# Predictions of a model fitted to DFT for real and hypothetical materials

We ran ML-r²SCAN on the (100) surface of SrSbF5 (Pbcm) and found that its occupied surface-state level above the bulk VBM is 0.14 eV. When the (10-11) surface of Sr2LuSi5N9 (P3) is calculated with ML-r²SCAN, the occupied surface-state level above the bulk VBM is 0.54 eV.